Bi2MoO6 in C2
functional: ML-r2SCAN meta-GGA
bulk modulus K: 53 GPa

Ca6WO6F6 in R-3, (0001) surface
functional: ML-r2SCAN+rVV10
ionisation energy: 6.27 eV